Output of a DFT surrogate (not calculations)

ML-r2SCAN meta-GGA run on Pd with Ru in solid solution (600 K) finished: free energy of segregation to grain boundaries = -0.16 eV